These calculated values have been blurred a little, so none is exact

Calculations on a $\mathrm{Mg_{Ga}}$-$\mathrm{Li_{i}}$ pair in GaN (gallium nitride) with approximate hybrid DFT (HSE06) yield an E$_{bind}$ for E$_{F}$ at the VBM (> 0 is attractive) of 0.2 eV.

With approximate DFT (r2SCAN), we obtain for B migration by the interstitial mechanism in AlAs (F-43m) (zinc-blende, charge +1) a barrier to long-range migration in three dimensions of 0.2 eV.

Calculations on a $\mathrm{C_{O}}$-$\mathrm{Ta_{Hf}}$ pair in ordered Hf$_{0.5}$Zr$_{0.5}$O$_{2}$ (Pc) (chemically ordered alloy) with approximate hybrid DFT (HSE06) (remark: the host may rearrange around C_O–Ta_Hf(+7); C_O–Ta_Hf(+7) may not be converged) yield a (+7/+3) defect level below the bottom of the conduction band of 3.26 eV.

Calculations on a $\mathrm{C_{O}}$-$\mathrm{Nb_{Hf}}$ pair in monoclinic hafnium oxide with approximate hybrid DFT (HSE06) yield an E$_{bind}$ for $\mathrm{C_{O}}$′′ + $\mathrm{Nb_{Hf}}^{•}$ → ($\mathrm{C_{O}}$–$\mathrm{Nb_{Hf}}$)′ (> 0 is attractive) of 1.69 eV.

Calculations on a vacancy of Zn next to a vacancy of Zn in zinc-blende ZnSe (F-43m) with approximate hybrid DFT (HSE06) (remark: v_Zn–v_Zn can rearrange into a lower defect) yield a (-3/-4) defect level above the top of the valence band of 2.62 eV.

Calculations on a $\mathrm{Ga_{Al}}$-$\mathrm{V_{Al}}$ pair in alpha-alumina (R-3c) with approximate hybrid DFT (HSE06) (remark: Ga_Al–v_Al can rearrange into a lower defect; v_Al can rearrange into a lower defect) yield an E$_{bind}$ for $\mathrm{Ga_{Al}}^{×}$ + $\mathrm{V_{Al}}$′′ → ($\mathrm{Ga_{Al}}$–$\mathrm{V_{Al}}$)′′ (> 0 is attractive) of 0.3 eV.

Calculations on F on O's site next to a vacancy of Ga in β-Ga2O3 (C2/m) with approximate hybrid DFT (HSE06) yield a (0/-1) defect level above the top of the valence band of 0.99 eV.

Calculations on a $\mathrm{Zn_{Si}}$-$\mathrm{V_{Si}}$ pair in Si (silicon) with approximate hybrid DFT (HSE06) yield a (0/-1) defect level above the top of the valence band of 0.26 eV.

Calculations on a $\mathrm{C_{Si}}$-$\mathrm{O_{i}}$ pair in 4H-silicon carbide (P6$_{3}$mc) with approximate hybrid DFT (HSE06) (remark: C_Si–O_i(+1) can rearrange into a lower defect; C_Si–O_i can rearrange into a lower defect) yield a (+1/0) defect level above the top of the valence band of 1.41 eV.

With approximate hybrid DFT (HSE06), we obtain for a $\mathrm{V_{N}}$-$\mathrm{H_{i}}$ pair in h-boron nitride (P6$_{3}$/mmc) an E$_{bind}$ for E$_{F}$ at the VBM (> 0 is attractive) of -0.07 eV.

Calculations on Zr migration by the vacancy mechanism in NiSi2 (Fm-3m) (fluorite-type, on Ni's site, paired with a vacancy of Ni) with approximate DFT (r2SCAN) (remark: In r2SCAN the search met a form with two or more host atoms on other elements' sites, 2.4 eV under the path's top; The r2SCAN search in 96 sites also met a path whose top is at only about 3.2 eV) yield a migration barrier at least along [0 1 1] of 4.08 eV.

With approximate DFT (r2SCAN), we obtain for $\mathrm{Ar_{i}}$ diffusion in rutile germanium dioxide (P4$_{2}$/mnm) (net charge 0) a ΔE$_{m}$ ([0 0 1] direction) of 0.12 eV.